Estimated by a model fitted to DFT

Crystal	Symmetry	Case	Method	Result
LaAlO3	R-3c	Ga_int [+3], rhombohedral	ML-predicted r2SCAN	migration enthalpy 1.11 eV
ZnO	P63mc	I migration by the interstitial mechanism, wurtzite, charge +1	ML-predicted r2SCAN	migration enthalpy 0.6 eV
zinc-blende ZnSe	-	P on interstitial sites carrying total charge 0	estimated r2SCAN	migration barrier 0.71 eV
fluorite CaF2	-	Be_Ca–V_Ca pair, q = -2	surrogate r2SCAN	long-range migration barrier 1.42 eV